Machine-learning estimates for possibly hypothetical materials:

Compound; Space group; Theory; Estimated band gap [eV]
VRuO4; P2_12_12, No. 18; ML-r2SCAN+rVV10; 0.0
Y4SiSe3; Cmmm, No. 65; ML-DFT-r2SCAN; 0.0
Rb2KWO3F3; Fmm2; ML-DFT-r2SCAN; 4.2
NbAgO3; P2_1/c, No. 14; ML-DFT-r2SCAN; 2.1